Machine-learning estimates, not calculations

According to surrogate r²SCAN+rVV10, P63/mmc TiSe(10-10) on Fddd RuAl2(111) (remark: this method failed a lab check: work of separation) has a work of separation of 1.3 J/m². At the surrogate r²SCAN+rVV10 level, P-3m1 Sb2Te(0001) on I4/mmm In(101) shows a work of separation of 0.5 J/m². At the surrogate r²SCAN+rVV10 level, hexagonal YCu₅ (112̄1) on a D022 NbGa₃ (101) substrate shows a work of separation of 2.9 J/m². At the surrogate r²SCAN+rVV10 level, the interface between CuZn (110) and tetragonal zirconia-type zirconia (101) (remark: this method failed a lab check: a work of adhesion's change between two substrates) shows a work of separation of 0.7 J/m².